A fitted model's guesses for possibly hypothetical materials (not simulated directly).

compound & symmetry & system & method & result \\
\hline
rhombohedral RhCuSi$_{4}$ & R-3m, no. 166 & (11-20) surface plane & an ML model of the study of adsorption in HSE06 (starting from r2SCAN's structures) & adsorption energy E$_{ads}$ of CH$_{3}$ calculated with the HSE06 hybrid functional 0.24 eV \\
hexagonal IrGa & P6$_{3}$/mmc, no. 194 & (10-10) surface plane & ML-r²SCAN & r²SCAN ΔE$_{ads}$(O) 0.99 eV \\
tetragonal Mg$_{2}$Mn$_{3}$Ni$_{3}$Ge$_{2}$Sb$_{2}$ & P4mm, no. 99 & (100) surface plane & ML-RPBE & E$_{ads}$ of HCOO (RPBE) -2.13 eV \\
orthorhombic SrPdCu$_{2}$Ga & Imm2, no. 44 & (001) surface plane & ML-RPBE & E$_{ads}$(H) from RPBE -0.16 eV \\